Estimated by a model fitted to DFT

3C-SiC, interstitial Be beside N substituting for C; ML-predicted HSE06 (remark: shallow levels aren't counted); +3/+1 level relative to the VBM 1.34 eV
polar orthorhombic HfO2, Ti substituting for Hf paired with a Na atom at an interstitial site; ML-HSE06; defect-pair binding energy for Ti_Hf(+1) + Na_i(+1) → Ti_Hf–Na_i(+2) 0.27 eV